Estimated by a model fitted to DFT

Compound & Method & W$_{sep}$ [J/m²] \\
\hline
I4/mmm TiAl$_3$(101)/P$\bar{6}$2m Pt$_2$Ge(11$\bar{2}$1) & estimated r²SCAN+rVV10 & 4 \\
Fm$\bar{3}$m CaS(100)/F$\bar{4}$3m InP(100) & estimated r²SCAN+rVV10 & 0.9 \\
Fd$\bar{3}$m LaPt$_2$(110)/P2$_1$3 PdGa(110) & estimated r²SCAN+rVV10 & 2.9 \\
Cmcm CaAg(001)/P$\bar{6}$m2 WC(10$\bar{1}$1) & estimated r²SCAN+rVV10 & 2.4 \\